Machine-learning estimates, not calculations

Compound  Method  Ideal work of separation [J/m2]
K$_3$Bi(0001)/MgPSe$_3$(0001) stack  ML-predicted r2SCAN+rVV10  0.3